compound	theory	remark	Schottky barrier Φn [eV]
WB(001) [I41/amd]/Al2O3(01-12) [R-3c]	ML-r2SCAN+rVV10 with HSE06 band edges	this method failed a lab check	3.96
TiAl(110) [P4/mmm]/Tm2O3(110) [Ia-3]	ML-r2SCAN+rVV10 with HSE06 band edges	this method failed a lab check; 4f levels left out	1.38
TaSi2(10-10) [P6422]/GaAs(111)B [F-43m]	ML-r2SCAN+rVV10 with HSE06 band edges	this method failed a lab check	0.86
Os(0001) [P63/mmc]/AlInAs2(100) [P-4m2] [zincblende (110)]	ML-r2SCAN+rVV10 with HSE06 band edges	this method failed a lab check	0.24
CuMnAs(001) [P4/nmm]/MgSb2O6(101) [P42/mnm]	ML-r2SCAN+rVV10 with HSE06 band edges	this method failed a lab check	0.08
Mg(10-10) [P63/mmc]/ThNiSn(100) [F-43m]	ML-r2SCAN+rVV10 with HSE06 band edges	this method failed a lab check	-0.11
Ir2P(111) [Fm-3m]/ZnS(100) [F-43m]	ML-r2SCAN+rVV10 with HSE06 band edges	this method failed a lab check	1.87
Cr(110) [Im-3m]/Ga2AsP(100) [P-4m2] [zincblende (110)], fit 3	ML-r2SCAN+rVV10 with HSE06 band edges	this method failed a lab check	0.68